1. TlYHgTe3 (thallium yttrium mercury telluride) (Cm, No. 8): ML-r2SCAN hole effective mass m_h* 0.44 mₑ
2. VCa2O4Br (Pbcm, No. 57): ML-r2SCAN hole effective mass m_h* 2.31 mₑ
3. Rb3TiSe3 (rubidium titanium selenide) (P1, No. 1): ML-r²SCAN+rVV10 hole effective mass m_h* 20.2 mₑ
4. CaMgRh2O5 (P63/mmc): ML-r2SCAN hole effective mass m_h* 3.7 mₑ